Estimated by a model fitted to DFT

[estimated r2SCAN+rVV10] Im-3m Cs(110)/R-3c GaF3(01-12) (remark: this method failed a lab check: work of separation): work per unit area to separate the interface into two free surfaces = 1.2 J m-2
[estimated r2SCAN+rVV10] R-3m Bi2Se3(0001)/P-3m1 ZrS2(0001): work per unit area to separate the interface into two free surfaces = 0.2 J m-2
[estimated r2SCAN+rVV10] R32 Ni3Se2(11-20)/Pnma Sb2Se3(100) (remark: this method failed a lab check: work of separation): work per unit area to separate the interface into two free surfaces = 1.6 J m-2
[estimated r2SCAN+rVV10] Pm-3m HfIr3(100)/Fm-3m YSe(100): work per unit area to separate the interface into two free surfaces = 3.5 J m-2
[estimated r2SCAN+rVV10] Fm-3m Au(110)/I4/mmm OsAl2(001) (remark: this method failed a lab check: work of separation): work per unit area to separate the interface into two free surfaces = 3.2 J m-2
[estimated r2SCAN+rVV10] Si-terminated W5Si3(110) (W5Si3 type) with a Pb(001) overlayer (remark: this method has passed no lab check, and failed one on pairs that react): reversible work per unit area to separate the interface into two free surfaces = 1.1 J m-2
[estimated r2SCAN+rVV10] Fd-3m C(110) on Fm-3m LiI(110): work per unit area to separate the interface into two free surfaces = 0.5 J m-2
[estimated r2SCAN+rVV10] Pm-3m TmIn3(100) on C2/m Zn2V2O7(021) (remark: this method failed a lab check: work of separation): work per unit area to separate the interface into two free surfaces = 1.9 J m-2
[estimated r2SCAN+rVV10] Pbcn AlTaO4(010)/P4_2/mnm SnO2(100): work per unit area to separate the interface into two free surfaces = 1 J m-2
[estimated r2SCAN+rVV10] P-31c Ti6O(0001)/Cmce Ga(001): work per unit area to separate the interface into two free surfaces = 3.4 J m-2
[estimated r2SCAN+rVV10] Pm-3m LaCd(110)/P4/mbm Ta3B2(110): work per unit area to separate the interface into two free surfaces = 3 J m-2
[estimated r2SCAN+rVV10] P63/mmc Ti3Al(20-21) on Pm-3m CoGa(110): work per unit area to separate the interface into two free surfaces = 4.1 J m-2
[estimated r2SCAN+rVV10] R-3m Bi(0001) on Fd-3m CoCr2O4(111) (remark: this method failed a lab check: work of separation): work per unit area to separate the interface into two free surfaces = 0.7 J m-2
[estimated r2SCAN+rVV10] Fm-3m Al(100)/Pnma IrSi(011): work per unit area to separate the interface into two free surfaces = 2.6 J m-2
[estimated r2SCAN+rVV10] RhSi(110) (FeSi type) with a Ca(001) overlayer (remark: this method has passed no lab check, and failed one on pairs that react): reversible work per unit area to separate the interface into two free surfaces = 2.3 J m-2
[estimated r2SCAN+rVV10] P-6m2 MoC(10-10)/I4_1/amd ScVO4(110) (remark: this method failed a lab check: work of separation): work per unit area to separate the interface into two free surfaces = 0.7 J m-2
[estimated r2SCAN+rVV10] Pm-3m FeNi3(111)/P6/mmm BaAg5(0001): work per unit area to separate the interface into two free surfaces = 2.5 J m-2
[estimated r2SCAN+rVV10] VSi2(0001) (C40 type) with a Cr(110) overlayer (remark: this method has passed no lab check, and failed one on pairs that react): reversible work per unit area to separate the interface into two free surfaces = 4.7 J m-2
[estimated r2SCAN+rVV10] P2_1/c MoO2(100)/P4/mmm MnGa(001): work per unit area to separate the interface into two free surfaces = 2.5 J m-2
[estimated r2SCAN+rVV10] P-62m Pt2Ge(10-10)/Fm-3m ZrN(100): work per unit area to separate the interface into two free surfaces = 2.6 J m-2
[estimated r2SCAN+rVV10] Pnma Ni2Ge(100)/F-43m BN(100) (remark: this method failed a lab check: work of separation): work per unit area to separate the interface into two free surfaces = 3 J m-2
[estimated r2SCAN+rVV10] Si2N2O(110) (sinoite type) with a Fe(110) overlayer (remark: this method failed its lab check): reversible work per unit area to separate the interface into two free surfaces = 2.5 J m-2
[estimated r2SCAN+rVV10] Fm-3m Ir(111)/Fm-3m ZrB12(110): work per unit area to separate the interface into two free surfaces = 5.8 J m-2
[estimated r2SCAN+rVV10] P6/mmm YSi2(10-10) on I4/mmm NbPd3(001): work per unit area to separate the interface into two free surfaces = 4.7 J m-2
[estimated r2SCAN+rVV10] Fm-3m Co2MnSi(110)/Pm-3m KMgH3(110) (remark: this method failed a lab check: work of separation): work per unit area to separate the interface into two free surfaces = 1.6 J m-2
[estimated r2SCAN+rVV10] Fm-3m Co2FeGa(100) on Im-3m V(100): work per unit area to separate the interface into two free surfaces = 5 J m-2
[estimated r2SCAN+rVV10] Fd-3m NdPt2(110) on P63/mmc Os(0001): work per unit area to separate the interface into two free surfaces = 3.9 J m-2
[estimated r2SCAN+rVV10] Cmcm ScGe(010) on Cmc21 SrBi2Ta2O9(100) (remark: this method failed a lab check: work of separation): work per unit area to separate the interface into two free surfaces = 2.4 J m-2
[estimated r2SCAN+rVV10] R32 Ni3Se2(10-11) on Cmcm VB(111): work per unit area to separate the interface into two free surfaces = 2.4 J m-2
[estimated r2SCAN+rVV10] Fd-3m TiW(111) [bcc (111)] on Ibam Ti6Ge5(011): work per unit area to separate the interface into two free surfaces = 3.6 J m-2
[estimated r2SCAN+rVV10] Si-terminated Mo3Si(110) (A15 type) with a CuZn(110) overlayer (remark: this method has passed no lab check, and failed one on pairs that react): reversible work per unit area to separate the interface into two free surfaces = 2.7 J m-2
[estimated r2SCAN+rVV10] Pm-3m TbZn(100)/P4_2/nmc Nb4O5(100): work per unit area to separate the interface into two free surfaces = 3.7 J m-2